{"formula": "perovskite CaO3Sn", "case": "La(Ca), at the allowed chemical potentials that minimize its formation energy", "xc": "ML-r2SCAN with HSE06 band edges", "remark": "further charges may be stable", "formation energy with Fermi level at valence band top (charge 0) [eV]": 0.88}
{"formula": "a-Co16Mo55Zr29", "xc": "ML-r2SCAN", "remark": "a learned potential made the glass", "mean coordination": 12.7}
{"formula": "RuO2(100) on top of Hf3Ge2(100)", "xc": "ML-r2SCAN+rVV10", "contact potential [eV]": 2.41}
{"formula": "CaFKO4W", "sg": "C2/c, #15", "case": "(110) surface plane, from the bulk band edges", "xc": "ML-r2SCAN", "electron affinity [eV]": 2.25}
{"formula": "Zn2Si2AsP3", "sg": "C2", "case": "Al on Zn's site, in the growth that favours it most", "xc": "ML-r2SCAN with HSE06 band edges", "remark": "further charges may be stable", "formation energy with Fermi level at valence band top (charge 0) [eV]": 1.16}
{"formula": "Cs2I24Mg8Mn3", "sg": "R3m, #160", "xc": "ML-r2SCAN+U+rVV10 shifted to the HSE06 gap", "birefringence at 589 nm": 0.0130}
{"formula": "Au3Ge4Hf3", "sg": "I-43d, #220", "xc": "ML-r2SCAN", "gap slope with pressure [meV/GPa]": 5}
{"formula": "Ag2GaSe4Y", "sg": "I-4, #82", "xc": "ML-r2SCAN+rVV10 shifted to the HSE06 gap", "birefringence at 589 nm": 0.065}